Machine-learning estimates for materials that may not exist.

With ML-r²SCAN+rVV10, we obtain for Hf3Cr2Mn7 (R-3m, No. 166) a net magnetic moment μ of 0.190 Bohr magnetons per atom. With ML-r2SCAN, we obtain for double perovskite neodymium magnesium titanate (remark: 4f moments left out) a net magnetic moment μ of 0.000 Bohr magnetons per atom. Calculations on Ti3SbO (C2/m) with ML-r2SCAN yield a net magnetic moment μ of 0.001 Bohr magnetons per atom. With ML-r2SCAN, we obtain for AgMg2Np2O8 (P-1, No. 2) a net magnetic moment μ of 0.014 Bohr magnetons per atom. Calculations on CaIn2ZrN4 (R-3m, No. 166) with ML-r2SCAN yield a net magnetic moment μ of 0.000 Bohr magnetons per atom. Calculations on Y3Be3Al3N8 (Pa-3) with ML-r²SCAN+rVV10 yield a net magnetic moment μ of 0.000 Bohr magnetons per atom. Calculations on RbTl2VCl6 (R-3, No. 148) with ML-r²SCAN+U+rVV10 yield a net magnetic moment μ of 0.202 Bohr magnetons per atom. Calculations on BaV2SnP2O13 (C2/m, No. 12) with ML-r²SCAN0 yield a net magnetic moment μ of 0.000 Bohr magnetons per atom. With ML-r²SCAN+rVV10, we obtain for Cu3S26 (P-3m1) a net magnetic moment μ of 0.001 Bohr magnetons per atom. Calculations on CaY2GeC (P4/mmm, No. 123) with ML-r2SCAN yield a net magnetic moment μ of 0.000 Bohr magnetons per atom. With ML-HSE06, we obtain for Li2WO3(TeO3) (P2_13, No. 198) a net magnetic moment μ of 0.000 Bohr magnetons per atom. Calculations on Mo3Hf2S4 (Cmcm) with ML-HSE06+D3 yield a net magnetic moment μ of 0.000 Bohr magnetons per atom. With ML-r²SCAN+rVV10, we obtain for BaCa3Zr4O12 (I4mm, No. 107) a net magnetic moment μ of 0.000 Bohr magnetons per atom. With ML-r2SCAN, we obtain for SrAl2C2 (Pnma, No. 62) a net magnetic moment μ of 0.000 Bohr magnetons per atom. Calculations on V2MnIr3GaGe2 (P3m1, No. 156) with ML-r2SCAN yield a net magnetic moment μ of 0.001 Bohr magnetons per atom. With ML-r2SCAN, we obtain for Ag18MnS6Se5O18 (P1, No. 1) a net magnetic moment μ of 0.068 Bohr magnetons per atom. With ML-HSE06, we obtain for NaErSe2 (R-3m, No. 166) (remark: 4f moments left out) a net magnetic moment μ of 0.000 Bohr magnetons per atom. With ML-r2SCAN, we obtain for Hf3Mn3Ir8Pt6 (P4/mmm, No. 123) a net magnetic moment μ of 0.001 Bohr magnetons per atom. With ML-r2SCAN, we obtain for LuLi2 (I4/mmm) a net magnetic moment μ of 0.001 Bohr magnetons per atom. With ML-r2SCAN, we obtain for Hg3H5Cl (Cmcm, No. 63) a net magnetic moment μ of 0.000 Bohr magnetons per atom. Calculations on Zr3TaP2N2 (R-3m, No. 166) with ML-r2SCAN yield a net magnetic moment μ of 0.000 Bohr magnetons per atom. With ML-r2SCAN, we obtain for KBaSr2Ca4Nb8O24 (Pmmm, No. 47) a net magnetic moment μ of 0.000 Bohr magnetons per atom. With ML-r²SCAN+rVV10, we obtain for Rb2GeTe3 (C2/m, No. 12) a net magnetic moment μ of 0.000 Bohr magnetons per atom. Calculations on Pt3Te2 (Pnnm) with ML-r²SCAN+rVV10 yield a net magnetic moment μ of 0.000 Bohr magnetons per atom.